Read every value below as a machine-learned estimate of what the stated method would give, not as a calculation or measurement. Some random noise has been added.

The value we adopt for the surrogate r2SCAN best-site segregation energy (interface minus semiconductor interior) of an interface between NbSi2 (CrSi2 type) and SiGe(001) containing Fe at an interstitial site (remark: an idealized interface) is -4.22 eV.
Within surrogate r2SCAN, the dopant segregation energy for As substituting for Si at the interface between Mg2La and Si(111) (remark: an idealized interface) comes to -1.87 eV.
The best-site segregation energy (interface minus semiconductor interior) for substitutional Zn at the boundary between Si(110) and a film of Ti (remark: an idealized interface), according to surrogate r2SCAN, is -1.8 eV.
Evaluating the bulk-to-interface segregation energy for the Pt interstitial sitting between the NiGa film and the Si(001) surface (remark: an idealized interface) with surrogate r2SCAN gives -2.6 eV.
If surrogate r2SCAN is used for an extra Co atom between lattice sites at the boundary between Si(111) and a film of Er (hcp) (remark: an idealized interface), the resulting solute segregation energy (energy with the dopant at its preferred interface site less that with it in the semiconductor) is -1.35 eV.
Question: For a single C atom replacing Si at an interface site in the amorphous Sc2O3/Si3Ge(001) stack (remark: an idealized interface; a learned potential made the glass), what is the dopant segregation energy (positive if the dopant prefers the semiconductor interior to every interface site) in surrogate r2SCAN? Answer: -1.71 eV.
Density functional theory with surrogate r2SCAN puts the segregation energy (minimum dopant energy over interface sites minus its energy within the semiconductor) for substitutional B at the buried interface of Na-covered Si(110) (remark: an idealized interface) at -0.1 eV.
At the surrogate r2SCAN level, the dopant segregation energy (best interface site relative to the semiconductor interior, negative if the interface is preferred) for a single F interstitial sitting between the EuSi2 (ThSi2 type) film and the SiGe(001) surface (remark: an idealized interface) is about -3.19 eV.
Within surrogate r2SCAN, the segregation energy (dopant energy at the best interface site minus that inside the semiconductor) for a single Fe interstitial at the junction of LaGe and Ge(001) (remark: an idealized interface) comes to -2.3 eV.
For YPb2 on Si(111) with the Mg-on-Si substitution at the interface (remark: an idealized interface), the segregation energy (best interface site versus semiconductor bulk, negative values favour pile-up) at the surrogate r2SCAN level of theory is -2.09 eV.
The value we adopt for the surrogate r2SCAN segregation energy (negative when the best interface site is more stable than a site inside the semiconductor) of the Cr/Ge(001) interface with a single Mg atom replacing Ge (remark: an idealized interface) is -2.1 eV.
The interfacial segregation energy that surrogate r2SCAN assigns to a substitutional P atom at the interface of V2B3 on Si(001) (remark: an idealized interface) is -0.9 eV.
